These calculated values have been blurred a little, so none is exact

With approximate hybrid DFT (HSE06), we obtain for F on O's site next to F on O's site in alpha-Al2O3 (R-3c) a complex binding energy ((F_O–F_O)⁰ formed from F_O⁻¹ + F_O⁺¹, energy cost of separating the pair) of 1.71 eV.
Calculations on N_O-Mg_Sc in cubic Sc2O3 with approximate hybrid DFT (HSE06) yield an ε(0/+1) − E_v of 2.2 eV.
With approximate DFT (r2SCAN), we obtain for F migration by the interstitial mechanism in Cu (Fm-3m) (fcc) a migration energy (E_m) for three-dimensional transport of 0.35 eV.
Calculations on Si_Ga-Mg_Ga in monoclinic Ga2O3 with approximate hybrid DFT (HSE06) yield a complex binding energy ((Mg_Ga–Si_Ga)⁰ formed from Mg_Ga⁻¹ + Si_Ga⁺¹, energy cost of separating the pair) of 0.55 eV.
Calculations on B on Si's site next to S on Si's site in diamond cubic Si (Fd-3m) with approximate hybrid DFT (HSE06) yield an ε(0/+1) − E_v of 0.63 eV.
With approximate hybrid DFT (HSE06), we obtain for Sn_In-Sn_Ga in monoclinic InGaZnO4 (P2/m) (ordered alloy phase) a complex binding energy (E_F = E_v + E_g/2, energy cost of separating the pair) of -0.34 eV.
Calculations on Va_O-Zr_Hf in ferroelectric orthorhombic HfO2 with approximate hybrid DFT (HSE06) yield a complex binding energy (neutral pair from neutral constituents, energy cost of separating the pair) of 0.19 eV.
Calculations on Bi on Ge's site next to interstitial O in diamond-cubic Ge (Fd-3m) with approximate hybrid DFT (HSE06) yield a complex binding energy (p-type limit, E_F = E_v, energy cost of separating the pair) of 0.15 eV.
With approximate hybrid DFT (HSE06), we obtain for H_i-F_i in cubic CaF2 a complex binding energy ((F_i–H_i)⁻² formed from F_i⁻¹ + H_i⁻¹, energy cost of separating the pair) of -0.48 eV.
With approximate hybrid DFT (HSE06), we obtain for S on C's site next to interstitial C in 4H-SiC (P63mc) (remark: S_C–C_i(+3) is lower with its parts further apart; the host may rearrange around S_C–C_i(+3)) a complex binding energy ((S_C–C_i)⁺³ formed from S_C⁺² + C_i⁺¹, energy cost of separating the pair) of -1.67 eV.
Calculations on C_i-N_C in cubic C (Fd-3m) with approximate hybrid DFT (HSE06) yield an ε(0/+1) − E_v of 0.62 eV.
Calculations on vacancy-mediated N diffusion on the O sublattice in hexagonal La2O3 (q = -1) with approximate DFT (r2SCAN) (remark: At the highest saddle the closed shell isn't the lowest electronic state) yield a migration barrier in the (0 0 1) plane of 1.63 eV.
With approximate DFT (r2SCAN), we obtain for Fe interstitial migration in MgO (q = +2, unpaired electrons: 4) a migration energy (E_m) for three-dimensional transport of 0.3 eV.
Calculations on K interstitial migration in bulk 2H-WS2 (q = +1) with approximate hybrid DFT (HSE06) (remark: r2SCAN's barrier changed by -0.36 eV from the smaller supercell to the larger, so it may not be converged in the cell's size) yield a migration barrier in the (0 0 1) plane of 1.11 eV.
Calculations on Zn_Al-Mg_Al in AlN with approximate hybrid DFT (HSE06) yield a complex binding energy ((Mg_Al–Zn_Al)⁻² formed from Mg_Al⁻¹ + Zn_Al⁻¹, energy cost of separating the pair) of -0.34 eV.
Calculations on Sn_Si-As_Si in alpha-quartz SiO2 (P3_221) with approximate hybrid DFT (HSE06) yield a complex binding energy (p-type limit, E_F = E_v, energy cost of separating the pair) of -0.07 eV.
With approximate hybrid DFT (HSE06), we obtain for Au interstitial migration in cuprite Cu2O (q = -1) (remark: The lowest form's or the saddle's largest moves, in the smaller cell and then in HSE06, add up to over 0.8 Å, so HSE06's value is less sure) a migration energy (E_m) for three-dimensional transport of 0.36 eV.
With approximate hybrid DFT (HSE06), we obtain for C on O's site next to Mg on Hf's site in HfZrO4 (Pc) (an ordered alloy) a complex binding energy ((C_O–Mg_Hf)⁻¹ formed from C_O⁺¹ + Mg_Hf⁻², energy cost of separating the pair) of 1.46 eV.
Calculations on Zn_In-Ti_In in c-In2O3 with approximate hybrid DFT (HSE06) yield a complex binding energy ((Ti_In–Zn_In)⁰ formed from Ti_In⁺¹ + Zn_In⁻¹, energy cost of separating the pair) of 0.7 eV.
With approximate hybrid DFT (HSE06), we obtain for Cu on Ga's site next to Si on Ga's site in zinc-blende GaAs (F-43m) a complex binding energy (neutral pair from neutral constituents, energy cost of separating the pair) of 1.14 eV.
With approximate hybrid DFT (HSE06), we obtain for Sc_Ga-Li_Ga in GaN a complex binding energy (p-type limit, E_F = E_v, energy cost of separating the pair) of -0.14 eV.
Calculations on Al on Zr's site next to interstitial H in monoclinic ZrO2 (P21/c) with approximate hybrid DFT (HSE06) yield a complex binding energy ((Al_Zr–H_i)⁻² formed from Al_Zr⁻¹ + H_i⁻¹, energy cost of separating the pair) of 0.54 eV.
Calculations on Va_O-Mg_Ti in rutile (TiO2) with approximate hybrid DFT (HSE06) (remark: sensitive to the host's soft mode; the host may rearrange around Mg_Ti–v_O(+2)) yield a complex binding energy ((Mg_Ti–Va_O)⁺² formed from Mg_Ti⁰ + Va_O⁺², energy cost of separating the pair) of 1.08 eV.
Calculations on H_i-Va_Hf in zircon-type HfSiO4 with approximate hybrid DFT (HSE06) yield a complex binding energy ((Va_Hf–H_i)⁻¹ formed from Va_Hf⁻² + H_i⁺¹, energy cost of separating the pair) of 2.82 eV.
With approximate hybrid DFT (HSE06), we obtain for C_Si-C_Si in β-Si3N4 (remark: C_Si–C_Si(-4) may not be converged) a complex binding energy ((C_Si–C_Si)⁻⁴ formed from C_Si⁻² + C_Si⁻², energy cost of separating the pair) of 1.21 eV.
With approximate hybrid DFT (HSE06), we obtain for Va_As-C_As in cubic BAs (F-43m) (remark: C_As–v_As(0) can rearrange into a lower defect; v_As(+1) can rearrange into a lower defect) a complex binding energy ((C_As–Va_As)⁰ formed from C_As⁻¹ + Va_As⁺¹, energy cost of separating the pair) of 0.82 eV.
Calculations on Y_Zr-N_O in tetragonal ZrSiO4 (I4_1/amd) with approximate hybrid DFT (HSE06) yield an E_c − ε(-2/-1) of 3.22 eV.